Estimates from a network trained on simulations for materials that may not exist (not calculations).

ML-r2SCAN run on GaScNpO6 (No. 1), at T = 300 K finished: heat capacity weighted anharmonic linewidth percent of frequency = 2.4
ML-r2SCAN+rVV10 run on beta-YbLaS3, at T = 300 K finished: heat capacity weighted anharmonic linewidth percent of frequency = 1.8
ML-r2SCAN+U run on AlFeSc2O6 (No. 146), at T = 300 K finished: heat capacity weighted anharmonic linewidth percent of frequency = 1.6
ML-r2SCAN run on I3La (No. 223), at T = 300 K finished: heat capacity weighted anharmonic linewidth percent of frequency = 4.0
ML-r2SCAN run on AuNaSr2O4 (No. 217), at T = 300 K finished: heat capacity weighted anharmonic linewidth percent of frequency = 2.7
ML-r2SCAN+U run on MnVAs2O7 (C2), at 300 K finished: heat capacity weighted anharmonic linewidth percent of frequency = 5.4
ML-r2SCAN+rVV10 run on Th3Ba4Cs9 (No. 21), at T = 300 K finished: heat capacity weighted anharmonic linewidth percent of frequency = 4.1
ML-r2SCAN+U run on Ni2TlF6 (No. 227), at T = 300 K finished: heat capacity weighted anharmonic linewidth percent of frequency = 4.1
ML-r2SCAN+rVV10 run on Tl5As2P3Se5O15 (No. 89), at T = 300 K finished: heat capacity weighted anharmonic linewidth percent of frequency = 6.7
ML-r2SCAN run on V2CaSrO7 (No. 62), at T = 300 K finished: heat capacity weighted anharmonic linewidth percent of frequency = 5.7
ML-r2SCAN+rVV10 run on SnLa6Te5S6 (No. 161), at T = 300 K finished: heat capacity weighted anharmonic linewidth percent of frequency = 2.0
ML-r2SCAN+rVV10 run on ErCsGeO4 (No. 19), at T = 300 K finished: heat capacity weighted anharmonic linewidth percent of frequency = 2.3
ML-r2SCAN run on MnMg3Te4 (No. 215), at T = 300 K finished: heat capacity weighted anharmonic linewidth percent of frequency = 0.9
ML-r2SCAN run on AcSc3B4O12 (No. 15), at T = 300 K finished: heat capacity weighted anharmonic linewidth percent of frequency = 2.7
ML-r2SCAN+rVV10 run on PdMnO4 (C2/m), at 300 K finished: heat capacity weighted anharmonic linewidth percent of frequency = 0.4
ML-r2SCAN+rVV10 run on AcI3 (No. 176), at T = 300 K finished: heat capacity weighted anharmonic linewidth percent of frequency = 2.1
ML-r2SCAN run on MgZn2Ga4Pd2F24 (Cm), at 300 K finished: heat capacity weighted anharmonic linewidth percent of frequency = 3.7
ML-r2SCAN run on MgSi4C4 (No. 38), at T = 300 K finished: heat capacity weighted anharmonic linewidth percent of frequency = 0.4
ML-r2SCAN+U run on Ga2NiO4 (No. 91), at T = 300 K finished: heat capacity weighted anharmonic linewidth percent of frequency = 1.0
ML-r2SCAN run on Fe10In3La3O24 (No. 129), at T = 300 K finished: heat capacity weighted anharmonic linewidth percent of frequency = 2.8
ML-r2SCAN+U run on DyNiUO7H3 (No. 62), at T = 300 K finished: heat capacity weighted anharmonic linewidth percent of frequency = 3.8
ML-r2SCAN run on Li3Al(LaO3)2 (P21), at 300 K finished: heat capacity weighted anharmonic linewidth percent of frequency = 4.5
ML-r2SCAN+U run on SeF4 (I41/a), at 300 K finished: heat capacity weighted anharmonic linewidth percent of frequency = 7.6
ML-r2SCAN+U run on Ni2Cu2FeF12 (No. 173), at T = 300 K finished: heat capacity weighted anharmonic linewidth percent of frequency = 2.6
ML-r2SCAN+rVV10 run on KCeTmS4 (P21), at 300 K finished: heat capacity weighted anharmonic linewidth percent of frequency = 2.2
ML-r2SCAN run on YMgCu3Se4 (No. 1), at T = 300 K finished: heat capacity weighted anharmonic linewidth percent of frequency = 6.0
ML-r2SCAN+rVV10 run on Ga4CdP4S (No. 28), at T = 300 K finished: heat capacity weighted anharmonic linewidth percent of frequency = 0.6
ML-r2SCAN+U run on ZnFe7Si4O16 (P21/c), at 300 K finished: heat capacity weighted anharmonic linewidth percent of frequency = 2.3
ML-r2SCAN run on CuInO3 (No. 62), at T = 300 K finished: heat capacity weighted anharmonic linewidth percent of frequency = 1.6
ML-r2SCAN run on TiZnRbCsO4 (No. 82), at T = 300 K finished: heat capacity weighted anharmonic linewidth percent of frequency = 4.4
ML-r2SCAN+U run on MnNi3Hg3O8 (No. 166), at T = 300 K finished: heat capacity weighted anharmonic linewidth percent of frequency = 1.5
ML-r2SCAN run on Sr2SF2 (No. 139), at T = 300 K finished: heat capacity weighted anharmonic linewidth percent of frequency = 2.3